ML-r²SCAN+rVV10 predicts that Cd14SnSe16 (Pma2) has an effective hole mass of 0.90 mₑ.
ML-r²SCAN+rVV10 gives 1L MoSe2 in contact with TaN(110) an ideal work of separation (unrelaxed) of 1.43 J/m^2.
ML-r²SCAN+rVV10 with HSE06 band edges gives Fd-3m Ge(111) on P63/mmc WSe2(0001) a valence band offset (Ge relative to WSe2) of 0.55 eV.
ML-r²SCAN+rVV10 with HSE06 band edges predicts that the Li2CeP2(0001) [P-3m1]/MoSe2(0001) [P6_3/mmc] interface has a valence band offset (Li2CeP2 relative to MoSe2) of 0.59 eV.
ML-r2SCAN gives the (010) surface of Y5As2 (C2/c) a work function φ of 3.07 eV.
ML-r²SCAN+rVV10 gives tetragonal Ba9I27IrSr3 (P4/mmm) (T/K = 300) a κL (isotopically pure) of 0.37 W/(m·K).
ML-r2SCAN gives K6InP2 (I4/mcm) a bulk resistivity at room temperature of 41.1 μΩ-cm.
ML-r²SCAN+U gives monoclinic ClCr2O4P (P2_1) (remark: without LO-TO splitting) a highest Γ-point phonon frequency of 1165 cm⁻¹.
ML-r²SCAN+rVV10 with HSE06 band edges predicts that the interface between Cu(001) and baddeleyite-structured ZrO2(111) has a barrier height ΦBn of 1.26 eV.
ML-HSE06 gives the Vac_O defect in trigonal GaLaO8P2 (P-3) (remark: further charges may be stable) an E(0/−1) - E_VBM of 5.83 eV.
ML-r²SCAN and HSE06 predicts that monoclinic La2LiO6Re (P2_1/c) has a static k value of 25.0.
ML-r2SCAN gives monoclinic BS2Ta2Zr2 (P2_1/m) a shear modulus G of 96 GPa.